ML estimates:

When hexagonal BiIn$_{2}$As$_{2}$ (space group #187) is calculated with ML-HSE06 with spin-orbit coupling, the estimated band gap is 0.0 eV. We ran ML-hybrid DFT (HSE06) on tetragonal Zn$_{4}$PdCa$_{2}$Ge$_{3}$ (space group #115) and found that its estimated band gap is 0.0 eV. We ran ML-hybrid DFT (HSE06) on monoclinic TaSeAu (space group #12) and found that its estimated band gap is 0.0 eV. We ran ML-hybrid DFT (HSE06) on hexagonal ZnZr$_{5}$Sb$_{3}$ (space group #193) and found that its estimated band gap is 0.0 eV. When rhombohedral ZrK$_{2}$Te$_{3}$O$_{12}$ (space group #166) is calculated with ML-hybrid DFT (HSE06), the estimated band gap is 3.7 eV. We ran ML-GW (G0W0@r²SCAN) on C2H6PONSCl2 (space group P-1, #2) and found that its estimated band gap is 6.8 eV. We ran ML-hybrid DFT (HSE06) on tetragonal NbZrSc$_{2}$O (space group #123) and found that its estimated band gap is 0.0 eV. We ran ML-hybrid DFT (HSE06) on orthorhombic La$_{6}$PN$_{4}$ (space group #63) and found that its estimated band gap is 0.0 eV. We ran ML-hybrid DFT (HSE06) on orthorhombic Pt$_{3}$CuP$_{2}$ (space group #72) and found that its estimated band gap is 0.0 eV. We ran ML-DD-RSH-CAM with spin-orbit coupling on tetragonal Mn$_{2}$MgO$_{3}$ (space group #119) and found that its estimated band gap is 4.1 eV. We ran ML-DD-RSH-CAM with spin-orbit coupling on tetragonal AgSr$_{2}$K$_{2}$F$_{7}$ (space group #133) and found that its estimated band gap is 8.0 eV. We ran ML-hybrid DFT (HSE06) on Cd7 Cu1 Gd1 S8 Se8 Zn7 (space group Cm, #8) and found that its estimated band gap is 1.6 eV. When rhombohedral SnY$_{2}$Te$_{4}$ (space group #166) is calculated with ML-hybrid DFT (HSE06), the estimated band gap is 1.3 eV. We ran ML-hybrid DFT (HSE06) on tetragonal WPd$_{2}$Se$_{4}$ (space group #121) and found that its estimated band gap is 0.0 eV. We ran ML-hybrid DFT (HSE06) on trigonal ULaTlBr$_{6}$ (space group #163) and found that its estimated band gap is 2.8 eV. We ran ML-hybrid DFT (HSE06) on triclinic MgBaO$_{2}$ (space group #2) and found that its estimated band gap is 4.7 eV.